Surrogate-model predictions

| formula | case | method | binding energy of the neutral pair [eV] |
|---|---|---|---|
| wurtzite ZnO | Ti_Zn substitution beside substitutional B on the Zn sublattice | ML-HSE06 | -0.32 |